Rough figures, taken from calculations and perturbed at random

compound, space group, system, theory, remark, result
rock-salt magnesium oxide, "Fm3̄m, cubic", "vacancy-assisted diffusion of substitutional beryllium on magnesium sites, doubly negative", approximate r2SCAN, -, migration energy (Em) for three-dimensional transport 2.07 eV
Al2O3, C2/m, "F migration by the interstitial mechanism, θ-phase, charge -1", approximate r2SCAN, -, migration energy (Em) parallel to [0 1 0] 0.68 eV
rutile germanium dioxide, "P4₂/mnm, tetragonal", "Alᵢ diffusion, triply positive", approximate HSE06, -, migration energy (Em) parallel to [0 0 1] 0.41 eV
rutile titanium dioxide, "P4₂/mnm, tetragonal", "Inᵢ diffusion, triply positive", approximate HSE06, "In r2SCAN a form with the displaced host atom further from the guest, or the host further rearranged, lies up to 0.5 eV below the lowest compact form", migration energy (Em) for three-dimensional transport 1.3 eV